Estimated by a model fitted to DFT

ML-predicted r2SCAN+rVV10 gives tetragonal CaZnF4 (101) on top of cubic magnesium stannide (110) an ideal work of separation (W_sep) of 1.59 J m⁻².